According to ML-r2SCAN+rVV10, Ba5YO6 (C2/m, No. 12) has a spectral width of the hyperbolic regime of 0.001 eV.